Machine-learning estimates, not calculations

{"compound": "GaP(111)A with a PrMg(100) overlayer", "method": "ML-r²SCAN+rVV10", "remark": "this method failed a lab check: work of separation", "work of separation [J m⁻²]": 2.39}
{"compound": "LiF(100) with a ZrTe2(0001) overlayer", "method": "ML-r²SCAN+rVV10", "remark": "this method failed a lab check: work of separation", "work of separation [J m⁻²]": 0.2}
{"compound": "TiW(100) [bcc (100)] with a Ni5Ge3(100) overlayer", "method": "ML-r²SCAN+rVV10", "work of separation [J m⁻²]": 4.98}
{"compound": "Te2SO7(010) with a CuAu(101) overlayer", "method": "ML-r²SCAN+rVV10", "remark": "this method failed a lab check: work of separation", "work of separation [J m⁻²]": 0.35}